Surrogate-model predictions for real and hypothetical materials (not first-principles results):

ML-HSE06 predicts that the Sr2ZrO4 (101) surface [Pbam, #55] (from the bulk band edges) has an ionization potential of 5.08 eV.

ML-HSE06 gives the Ta2O5 (001) surface [C2/c, #15] (from the bulk band edges) an ionization potential of 9.17 eV.

ML-HSE06 gives the Rb4Si5O12 (110) surface [P-4, #81] (from the bulk band edges) an ionization potential of 6.15 eV.

ML-r²SCAN predicts that the NdTeTaO5 (001) surface [C2/c, #15] (from the bulk band edges) (remark: 4f levels left out) has an ionization potential of 5.54 eV.

ML-HSE06 predicts that the Lu2W3O12 (21-1) surface [C2/c, #15] (from the bulk band edges) has an ionization potential of 8.97 eV.

ML-HSE06 gives the CdSbSe2F (1-10) surface [P-1, #2] (from the bulk band edges) an ionization potential of 5.94 eV.

ML-r2SCAN+rVV10 gives the Hg2HfSe4 (001) surface [I-42m, #121] (from the bulk band edges) an ionization potential of 5.89 eV.

ML-r²SCAN predicts that the C3H8N4O2S (010) surface [P21/c, #14] (from the bulk band edges) has an ionization potential of 5.89 eV.